# Learned estimates of DFT results for known or invented materials (not simulated directly)

[ML-DFT-r2SCAN] K2AlH5 (P4/mmm, tetragonal): electron effective mass m* = 0.49 m_e